# Approximate values from a learned model

| formula | symmetry | case | theory | surface energy [J m-2] |
|---|---|---|---|---|
| Nb2V3Si(11-22) surface | P63/mmc, #194 | - | ML-PBEsol | 2.76 |
| Sc2TaNbGe2 | P-4m2 | (112) surface | ML-r2SCAN | 1.77 |
| Li7Zn4GaN6(021) surface | C222, #21 | - | ML-r2SCAN | 1.09 |
| GdPS4(101) surface | I41/acd, #142 | - | ML-r2SCAN | 0.29 |